Rough figures, taken from calculations and perturbed at random

Compound & Symmetry & System & Method & Remark & Result \\
\hline
C-type Y$_{2}$O$_{3}$ & - & Ca-Si pair ($\mathrm{Ca_{Y}}$–$\mathrm{Si_{Y}}$) & approximate hybrid DFT (HSE06) & the host may rearrange around Ca_Y–Si_Y(+2) & association energy (($\mathrm{Ca_{Y}}$–$\mathrm{Si_{Y}}$)$^{2+}$ from $\mathrm{Ca_{Y}}^{0}$ + $\mathrm{Si_{Y}}^{2+}$, positive if bound) 0.85 eV \\
2H-AlN & - & Ca-Ca pair ($\mathrm{Ca_{Al}}$–$\mathrm{Ca_{Al}}$) & approximate hybrid DFT (HSE06) & - & association energy (neutral defects, positive if bound) 0.37 eV \\
c-Si & - & As-Pt pair ($\mathrm{As_{Si}}$–$\mathrm{Pt_{Si}}$) & approximate hybrid DFT (HSE06) & - & association energy (E$_{F}$ at the CBM, positive if bound) 0.78 eV \\
wurtzite GaN & P63mc & B on Ga's site next to interstitial F & approximate hybrid DFT (HSE06) & B_Ga–F_i(+1) can rearrange into a lower defect; B_Ga–F_i can rearrange into a lower defect; the host may rearrange around B_Ga–F_i(+1); F_i can rearrange into a lower defect & association energy (($\mathrm{B_{Ga}}$–$\mathrm{F_{i}}$)$^{+}$ from $\mathrm{B_{Ga}}^{0}$ + $\mathrm{F_{i}}^{+}$, positive if bound) 1.62 eV \\
monoclinic ZrO$_{2}$ & P2$_{1}$/c & Ca-Mg pair ($\mathrm{Ca_{Zr}}$–$\mathrm{Mg_{Zr}}$) & approximate hybrid DFT (HSE06) & - & association energy (E$_{F}$ at midgap, positive if bound) -0.56 eV \\
zinc-blende GaAs & - & O-Si pair ($\mathrm{O_{As}}$–$\mathrm{Si_{Ga}}$) & approximate hybrid DFT (HSE06) & - & association energy (($\mathrm{O_{As}}$–$\mathrm{Si_{Ga}}$)$^{2+}$ from $\mathrm{O_{As}}^{+}$ + $\mathrm{Si_{Ga}}^{+}$, positive if bound) 0.24 eV \\
monoclinic HfZrO$_{4}$ & Pc & Sr-Ti pair ($\mathrm{Sr_{Hf}}$–$\mathrm{Ti_{Hf}}$), ordered mixed crystal & approximate hybrid DFT (HSE06) & the host may rearrange around Sr_Hf–Ti_Hf(0) & association energy (neutral defects, positive if bound) 0.56 eV \\
baddeleyite-type HfO$_{2}$ & - & Sn-Y pair ($\mathrm{Sn_{Hf}}$–$\mathrm{Y_{Hf}}$) & approximate hybrid DFT (HSE06) & - & association energy (($\mathrm{Sn_{Hf}}$–$\mathrm{Y_{Hf}}$)$^{-}$ from $\mathrm{Sn_{Hf}}^{0}$ + $\mathrm{Y_{Hf}}^{-}$, positive if bound) 0.02 eV \\
hexagonal La$_{2}$O$_{3}$ & P$\bar{3}$m1 & Al-Al pair ($\mathrm{Al_{La}}$–$\mathrm{Al_{La}}$) & approximate hybrid DFT (HSE06) & some electrons of Al_La–Al_La(-2) may be the host's own & association energy (($\mathrm{Al_{La}}$–$\mathrm{Al_{La}}$)$^{2-}$ from $\mathrm{Al_{La}}^{-}$ + $\mathrm{Al_{La}}^{-}$, positive if bound) -0.6 eV \\
wurtzite ZnO & P6$_{3}$mc & Ag-In pair ($\mathrm{Ag_{Zn}}$–$\mathrm{In_{Zn}}$) & approximate hybrid DFT (HSE06) & - & association energy (neutral defects, positive if bound) 2.25 eV \\
rutile GeO2 & P42/mnm & Al on Ge's site next to interstitial H & approximate hybrid DFT (HSE06) & - & association energy (neutral defects, positive if bound) 3.66 eV \\
tetragonal HfSiO$_{4}$ & I4$_{1}$/amd & vacancy-H pair ($\mathrm{V_{O}}$–$\mathrm{H_{i}}$) & approximate hybrid DFT (HSE06) & - & association energy (neutral defects, positive if bound) 2.89 eV \\
alpha-Al2O3 & R-3c & Ge on Al's site next to interstitial H & approximate hybrid DFT (HSE06) & - & association energy (($\mathrm{Ge_{Al}}$–$\mathrm{H_{i}}$)$^{-}$ from $\mathrm{Ge_{Al}}^{0}$ + $\mathrm{H_{i}}^{-}$, positive if bound) 1.45 eV \\
periclase (MgO) & - & B-B pair ($\mathrm{B_{Mg}}$–$\mathrm{B_{Mg}}$) & approximate hybrid DFT (HSE06) & - & association energy (($\mathrm{B_{Mg}}$–$\mathrm{B_{Mg}}$)$^{2+}$ from $\mathrm{B_{Mg}}^{+}$ + $\mathrm{B_{Mg}}^{+}$, positive if bound) 1.25 eV \\
anatase TiO2 & I41/amd & Al on Ti's site next to Y on Ti's site & approximate hybrid DFT (HSE06) & the host may rearrange around Al_Ti–Y_Ti(+1); a lower state of Al_Ti–Y_Ti(+1) may be missing; the host may rearrange around Y_Ti(+1) & association energy (($\mathrm{Al_{Ti}}$–$\mathrm{Y_{Ti}}$)$^{+}$ from $\mathrm{Al_{Ti}}^{0}$ + $\mathrm{Y_{Ti}}^{+}$, positive if bound) 0.6 eV \\
tetragonal SrTiO3 & I4/mcm & Mg on Ti's site next to a vacancy of Sr & approximate hybrid DFT (HSE06) & sensitive to the host's soft mode; the perfect host can distort, which the reference lacks; the host may rearrange around Mg_Ti–v_Sr(0); the host may rearrange around Mg_Ti(0); the host may rearrange around v_Sr(0) & association energy (($\mathrm{Mg_{Ti}}$–$\mathrm{V_{Sr}}$)$^{0}$ from $\mathrm{Mg_{Ti}}^{0}$ + $\mathrm{V_{Sr}}^{0}$, positive if bound) 0.4 eV \\
zinc-blende GaP & F$\bar{4}$3m & Cd-vacancy pair ($\mathrm{Cd_{Ga}}$–$\mathrm{V_{P}}$) & approximate hybrid DFT (HSE06) & v_P can rearrange into a lower defect & association energy (neutral defects, positive if bound) 2.9 eV \\
4H-SiC & P6$_{3}$mc & C-Mg pair ($\mathrm{C_{Si}}$–$\mathrm{Mg_{Si}}$) & approximate hybrid DFT (HSE06) & - & association energy (E$_{F}$ at the VBM, positive if bound) 0.14 eV \\
cubic Sc2O3 & Ia-3 & Mg on Sc's site next to Si on Sc's site & approximate hybrid DFT (HSE06) & - & association energy (($\mathrm{Mg_{Sc}}$–$\mathrm{Si_{Sc}}$)$^{2-}$ from $\mathrm{Mg_{Sc}}^{-}$ + $\mathrm{Si_{Sc}}^{-}$, positive if bound) 0.04 eV \\
zinc-blende ZnS & F$\bar{4}$3m & zinc divacancy ($\mathrm{V_{Zn}}$–$\mathrm{V_{Zn}}$) & approximate hybrid DFT (HSE06) & v_Zn–v_Zn can rearrange into a lower defect & association energy (($\mathrm{V_{Zn}}$–$\mathrm{V_{Zn}}$)$^{3-}$ from $\mathrm{V_{Zn}}^{2-}$ + $\mathrm{V_{Zn}}^{-}$, positive if bound) -0.1 eV \\
ZB InP & - & C-O pair ($\mathrm{C_{P}}$–$\mathrm{O_{P}}$) & approximate hybrid DFT (HSE06) & - & association energy (E$_{F}$ at the VBM, positive if bound) 0.76 eV \\
2H-WSe$_{2}$ & - & O-O pair ($\mathrm{O_{Se}}$–$\mathrm{O_{Se}}$) & approximate hybrid DFT (HSE06) & - & association energy (E$_{F}$ at the CBM, positive if bound) 0.47 eV \\
c-BN & - & C-H pair ($\mathrm{C_{B}}$–$\mathrm{H_{i}}$) & approximate hybrid DFT (HSE06) & - & association energy (($\mathrm{C_{B}}$–$\mathrm{H_{i}}$)$^{2+}$ from $\mathrm{C_{B}}^{+}$ + $\mathrm{H_{i}}^{+}$, positive if bound) -0.19 eV \\
sinoite (Si$_{2}$N$_{2}$O) & - & B-vacancy pair ($\mathrm{B_{Si}}$–$\mathrm{V_{N}}$) & approximate hybrid DFT (HSE06) & B_Si–v_N can rearrange into a lower defect; v_N can rearrange into a lower defect & association energy (($\mathrm{B_{Si}}$–$\mathrm{V_{N}}$)$^{0}$ from $\mathrm{B_{Si}}^{-}$ + $\mathrm{V_{N}}^{+}$, positive if bound) 2.73 eV \\
bixbyite In2O3 & Ia-3 & Si on In's site next to interstitial H & approximate hybrid DFT (HSE06) & - & association energy (($\mathrm{Si_{In}}$–$\mathrm{H_{i}}$)$^{2+}$ from $\mathrm{Si_{In}}^{+}$ + $\mathrm{H_{i}}^{+}$, positive if bound) 0.56 eV \\
β-Ga2O3 & C2/m & N on O's site next to Zr on Ga's site & approximate hybrid DFT (HSE06) & - & association energy (($\mathrm{N_{O}}$–$\mathrm{Zr_{Ga}}$)$^{2+}$ from $\mathrm{N_{O}}^{+}$ + $\mathrm{Zr_{Ga}}^{+}$, positive if bound) -0.89 eV \\
alpha-quartz SiO$_{2}$ & P3$_{2}$21 & Ge-Ge pair ($\mathrm{Ge_{Si}}$–$\mathrm{Ge_{Si}}$) & approximate hybrid DFT (HSE06) & - & association energy (E$_{F}$ at midgap, positive if bound) -0.03 eV \\
diamond (C) & - & O-C pair ($\mathrm{O_{C}}$–$\mathrm{C_{i}}$) & approximate hybrid DFT (HSE06) & - & association energy (($\mathrm{O_{C}}$–$\mathrm{C_{i}}$)$^{0}$ from $\mathrm{O_{C}}^{0}$ + $\mathrm{C_{i}}^{0}$, positive if bound) 9.91 eV \\
molybdenite (MoS$_{2}$) & P6$_{3}$/mmc & F-Se pair ($\mathrm{F_{S}}$–$\mathrm{Se_{S}}$) & approximate hybrid DFT (HSE06) & F_S–Se_S(0) has its parts in two layers & association energy (neutral defects, positive if bound) 0.04 eV \\
rhombohedral LaAlO$_{3}$ & R$\bar{3}$c & F-Mg pair ($\mathrm{F_{O}}$–$\mathrm{Mg_{Al}}$) & approximate hybrid DFT (HSE06) & - & association energy (($\mathrm{F_{O}}$–$\mathrm{Mg_{Al}}$)$^{+}$ from $\mathrm{F_{O}}^{+}$ + $\mathrm{Mg_{Al}}^{0}$, positive if bound) -0.36 eV \\
zinc-blende ZnSe & F$\bar{4}$3m & N-vacancy pair ($\mathrm{N_{Se}}$–$\mathrm{V_{Se}}$) & approximate hybrid DFT (HSE06) & - & association energy (($\mathrm{N_{Se}}$–$\mathrm{V_{Se}}$)$^{+}$ from $\mathrm{N_{Se}}^{-}$ + $\mathrm{V_{Se}}^{2+}$, positive if bound) 0.72 eV \\